Surrogate-model predictions

1. CsNaTiS3 [Cmcm], neutral S vacancy, S-rich: ML-r²SCAN+rVV10 defect formation enthalpy ΔH_f 3.6 eV
2. tetragonal TlTe [I4/mcm], neutral Tl vacancy (V_Tl), μ_Tl at the Tl-rich limit: ML-DFT (r2SCAN) defect formation enthalpy ΔH_f 1.0 eV
3. Zn5Al2S8 [I-4m2], neutral S vacancy, S-rich: ML-r²SCAN+rVV10 defect formation enthalpy ΔH_f 3.6 eV
4. Ti3Cr8Al [R3m], neutral Cr vacancy, Cr-rich: ML-DFT (r2SCAN) defect formation enthalpy ΔH_f 2.1 eV
5. orthorhombic ZnY3N [Imma], neutral N vacancy (V_N), μ_N at the N-rich limit: ML-DFT (r2SCAN) defect formation enthalpy ΔH_f 4.6 eV
6. tetragonal Zn3V [I4/mmm], neutral vanadium vacancy (Vac_V), μ_V at the V-rich limit: ML-DFT (r2SCAN) defect formation enthalpy ΔH_f 1.6 eV
7. Ca2HfO4 [I4/mmm], neutral Hf vacancy, Hf-rich: ML-DFT (r2SCAN) defect formation enthalpy ΔH_f 15.3 eV
8. hexagonal AgCo16Sc3Zr4 [P-6], neutral Ag vacancy (V_Ag), μ_Ag at the Ag-rich limit: ML-DFT (r2SCAN) defect formation enthalpy ΔH_f 1.2 eV
9. Al2MgMnO6 [R-3], neutral Mn vacancy, Mn-rich: ML-r²SCAN+U defect formation enthalpy ΔH_f 11.7 eV
10. cubic K3Ba5Ge4Ta4O24 [P-43m], neutral O vacancy (V_O), μ_O at the O-rich limit: ML-DFT (r2SCAN) defect formation enthalpy ΔH_f 4.3 eV
11. cubic Mn7SrO12 [Im-3], neutral Mn vacancy (V_Mn), μ_Mn at the Mn-rich limit: ML-r²SCAN+U defect formation enthalpy ΔH_f 5.0 eV
12. monoclinic NaLaPS [P21/c], neutral S vacancy (V_S), μ_S at the S-rich limit: ML-DFT (r2SCAN) defect formation enthalpy ΔH_f 5.1 eV
13. Ag2Nb4O11 [R-3c], neutral Nb vacancy, Nb-rich: ML-DFT (r2SCAN) defect formation enthalpy ΔH_f 13.2 eV
14. orthorhombic Na7Se4 [P21212], neutral Se vacancy (V_Se), μ_Se at the Se-rich limit: ML-DFT (r2SCAN) defect formation enthalpy ΔH_f 2.3 eV
15. orthorhombic ZrCl2·H2O [Pnma], neutral H vacancy (V_H), μ_H at the H-rich limit: ML-r²SCAN+U+rVV10 defect formation enthalpy ΔH_f 1.2 eV
16. SnSi31O64 [C2], neutral Si vacancy, Si-rich: ML-r²SCAN+rVV10 defect formation enthalpy ΔH_f 13.7 eV
17. tetragonal W2RuGd [P4/nmm], neutral Ru vacancy (V_Ru), μ_Ru at the Ru-rich limit: ML-DFT (r2SCAN) defect formation enthalpy ΔH_f 2.3 eV
18. monoclinic CaSrN2 [C2/m], neutral N vacancy (V_N), μ_N at the N-rich limit: ML-DFT (r2SCAN) defect formation enthalpy ΔH_f 1.5 eV
19. orthorhombic Mn2MgO5 [Cmcm], neutral Mg vacancy (V_Mg), μ_Mg at the Mg-rich limit: ML-r²SCAN+U defect formation enthalpy ΔH_f 8.1 eV
20. tetragonal PrMnP [P4/nmm], neutral Mn vacancy (V_Mn), μ_Mn at the Mn-rich limit: ML-DFT (r2SCAN) defect formation enthalpy ΔH_f 0.9 eV
21. rhombohedral Co5Ti4Mg [R-3m], neutral Mg vacancy (V_Mg), μ_Mg at the Mg-rich limit: ML-DFT (PBEsol) defect formation enthalpy ΔH_f 2.1 eV
22. hexagonal GaVTiN [P63mc], neutral N vacancy (Vac_N), μ_N at the N-rich limit: ML-DFT (r2SCAN) defect formation enthalpy ΔH_f 4.0 eV
23. tetragonal Al2Cu3Pd3 [P-4m2], neutral Al vacancy (V_Al), μ_Al at the Al-rich limit: ML-DFT (r2SCAN) defect formation enthalpy ΔH_f 2.3 eV
24. orthorhombic RhSbO4 [Pnc2], neutral Rh vacancy (V_Rh), μ_Rh at the Rh-rich limit: ML-DFT (r2SCAN) defect formation enthalpy ΔH_f 4.4 eV
25. trigonal BeMg4Se5 [P3m1], neutral Se vacancy (V_Se), μ_Se at the Se-rich limit: ML-r²SCAN+rVV10 defect formation enthalpy ΔH_f 4.0 eV
26. tetragonal BiMn2Se [I41/amd], neutral Se vacancy (V_Se), μ_Se at the Se-rich limit: ML-r²SCAN+rVV10 defect formation enthalpy ΔH_f 3.0 eV
27. monoclinic Ca11As4Se5 [C2], neutral Se vacancy (V_Se), μ_Se at the Se-rich limit: ML-DFT (r2SCAN) defect formation enthalpy ΔH_f 5.0 eV
28. monoclinic TiHf3Gd16N20 [C2/m], neutral N vacancy (V_N), μ_N at the N-rich limit: ML-r²SCAN+D4 defect formation enthalpy ΔH_f 3.8 eV
29. orthorhombic Pt3NiTa2 [Pmmm], neutral Ni vacancy (V_Ni), μ_Ni at the Ni-rich limit: ML-DFT (r2SCAN) defect formation enthalpy ΔH_f 1.6 eV
30. monoclinic Bi3AlSc6 [P21/m], neutral Bi vacancy (V_Bi), μ_Bi at the Bi-rich limit: ML-DFT (r2SCAN) defect formation enthalpy ΔH_f 3.3 eV
31. trigonal Ti2N [P-3m1], neutral N vacancy (V_N), μ_N at the N-rich limit: ML-DFT (r2SCAN) defect formation enthalpy ΔH_f 4.3 eV
32. tetragonal Ti7Mn2Se9 [P4/nmm], neutral Se vacancy (V_Se), μ_Se at the Se-rich limit: ML-DFT (r2SCAN) defect formation enthalpy ΔH_f 3.4 eV